According to ML-r²SCAN, CuNb on SiO<sub>2</sub> (remark: a learned potential made the glass; this method failed a lab check) has a Φ<sub>m</sub>,eff of 4.03 eV.
At the ML-r²SCAN level, V<sub>O</sub>[0] in HfO<sub>2</sub> (Pbca) (in the oxygen-rich limit) shows an energy of formation of 6.58 eV.
At the ML-r²SCAN level, melt-quenched amorphous Zn<sub>0.52</sub>Si<sub>0.19</sub>Ga<sub>0.18</sub>Nb<sub>0.11</sub>O<sub>1.445</sub> (remark: a learned potential made the glass) shows a static dielectric constant of 11.5.
At the ML-r²SCAN+rVV10 level, the oP<sub>10</sub>-CrB<sub>4</sub>(100)/α-SrBr<sub>2</sub>(001) interface (remark: this method failed a lab check) shows a W<sub>sep</sub> of 0.97 J/m².
At the ML model of a dielectric-dependent hybrid+SOC level, LaGa0.5Sc0.5O3/Ba0.5Sr0.5TiO3 on KSbO3(001) (remark: this method failed a lab check) shows a barrier height for electrons going from LaGa<sub>0.5</sub>Sc<sub>0.5</sub>O<sub>3</sub> to Ba<sub>0.5</sub>Sr<sub>0.5</sub>TiO<sub>3</sub> of -2.99 eV.
According to ML-r²SCAN, Ir<sub>4</sub>GaP (P4/mmm) has a shear elastic modulus of 98 GPa.
According to ML-r²SCAN+U, Ba3Mn2GeO13 (Cc) has a m<sub>h</sub>* of 14.7 m_e.
At the ML-r²SCAN level, LaGaO<sub>3</sub> (Pnma) shows a static k value of 26.3.
At the ML model of the study of adsorption in HSE06 (starting from r²SCAN's structures) level, a Tb<sub>2</sub>C<sub>2</sub>Te(11-3) slab (C2/c) shows a HSE06-calculated hydrogen adsorption energy ΔE_H of -0.10 eV.
At the ML-r²SCAN level, Ce<sub>4</sub>Mg<sub>2</sub>Sn<sub>9</sub> (Pm-3m) shows an electrical resistivity at 300 K of 51 uOhm cm.
At the ML-r²SCAN level, an amorphous SiO<sub>2</sub>/HfO<sub>2</sub> gate stack with 75% Ti–25% Ce oxide dipole layer (remark: a learned potential made the glass; this method failed a lab check; the HfO2 is largely crystalline) shows a change in threshold voltage of -0.299 V.
At the ML-r²SCAN with HSE06's shift level, amorphous Ti45Si39B16 oxide (remark: a learned potential made the glass; this method failed a lab check) shows an estimated Tauc gap of 4.51 eV.
At the ML-r²SCAN+rVV10 with HSE06 band edges level, La<sub>Cd</sub> in Cu<sub>2</sub>CdGeTe<sub>2</sub>Se<sub>2</sub> (Fmm2) (remark: further charges may be stable) shows a trap level E<sub>t</sub> − E<sub>v</sub> (0/+1) of 0.61 eV.
At the ML-r²SCAN level, the (231) surface of Ba7Se10 (I-4) shows a ΔE_S* (r2SCAN) of -0.45 eV.
According to ML-r²SCAN+rVV10, a Mg<sub>3</sub>Ta<sub>6</sub>Ru<sub>2</sub>Rh(013) slab (Amm2) has a surface energy σ of 2.36 J/m².
According to ML-r²SCAN, a HfSb<sub>8</sub>C<sub>2</sub>Cl<sub>11</sub>(11-23) slab (R-3) has a surface energy σ of 0.04 J/m².
According to ML-r²SCAN+rVV10 with HSE06 band edges, trirutile MgSb<sub>2</sub>O<sub>6</sub>(100)/tetragonal CuInS<sub>2</sub>(101), coincidence cell 2 has a barrier height for holes going from MgSb<sub>2</sub>O<sub>6</sub> to CuInS<sub>2</sub> of -2.69 eV.
At the ML-r²SCAN level, LaAlGeP<sub>2</sub>F<sub>4</sub> (P-1) (300 K) shows an isotopically pure κ<sub>ph</sub> of 3.15 W/(m·K).
According to ML-r²SCAN+rVV10, Tb4SnSb2Se (P2/m) has a ΔH<sub>f</sub> of -1.44 eV/atom.
At the ML-r²SCAN level, Li<sub>2</sub>MgZr<sub>2</sub>N<sub>4</sub> (R-3m) shows a CBM effective mass of 0.60 m_e.
At the ML-r²SCAN level, amorphous Si63Al37 oxide (remark: a learned potential made the glass) shows an energy of formation of -2.96 eV/atom.
At the ML-r²SCAN with HSE06 band edges level, Pb<sub>As</sub> in MgAs<sub>4</sub> (P4<sub>1</sub>2<sub>1</sub>2) (in the growth limit that most favours this defect) (remark: further charges may be stable) shows a formation energy (E<sub>F</sub> = E<sub>g</sub>/2) of 0.84 eV.
At the ML-r²SCAN level, Y2Mn5B4 (Fmmm) shows a ΔH<sub>f</sub> of -0.29 eV/atom.
According to an ML model of the study of adsorption in HSE06 (starting from r²SCAN's structures), a MoCaGe(20-1) slab (C2) has a HSE06-calculated hydrogen adsorption energy ΔE_H of -0.84 eV.